{"formula": "Mg₂Nb₂O₁₇Sn₂Ti₃", "sg": "Pbam, #55", "case": "Nb antisite on the Mg site (NbMg), in the growth that favours it most", "xc": "ML-r2SCAN with HSE06 band edges", "remark": "further charges may be stable", "formation energy for E_F in the middle of the band gap [eV]": -2.11}
{"formula": "LaZn3Pt9", "sg": "C2/m", "xc": "ML-r2SCAN", "ρ(300 K) [uOhm cm]": 34.6}